Surrogate-model predictions for real and hypothetical materials.

When a film of PtGe2 on ZnO(000-1) is calculated with ML-r2SCAN with HSE06 band edges (remark: this method failed a lab check), the electron injection barrier is 0.24 eV.
We ran ML-r2SCAN with HSE06 band edges on Hf2Ga on ZnO(0001) (remark: this method failed a lab check) and found that its electron injection barrier is -0.42 eV.
We ran ML-r2SCAN with HSE06 band edges on a film of YZn12 on AlGaN2(000-1) (remark: this method failed a lab check) and found that its electron injection barrier is 2.20 eV.
We ran ML-r2SCAN with HSE06 band edges on a film of Ti3Cu4 on 4H-SiC(0001) (remark: this method failed a lab check) and found that its electron injection barrier is 1.22 eV.
When PtGe on Ge(110) is calculated with ML-r2SCAN with HSE06 band edges (remark: this method failed a lab check), the electron injection barrier is 0.69 eV.
We ran ML-r2SCAN with HSE06 band edges on a film of Sc5Si3 on ZnO(0001) (remark: this method failed a lab check) and found that its electron injection barrier is -0.51 eV.
We ran ML-r2SCAN with HSE06 band edges on a film of AuZn on AlGaN2(000-1) (remark: this method failed a lab check) and found that its electron injection barrier is 2.60 eV.
We ran ML-r2SCAN with HSE06 band edges on a film of YRh on diamond(111) (remark: this method failed a lab check) and found that its electron injection barrier is 4.14 eV.